Approximate values from a learned model for known or invented materials:

ML-r2SCAN run on rhombohedral Mn2Be4TeSeS4 (space group R3m, rhombohedral) finished: magnetization M = 0.000 μB/atom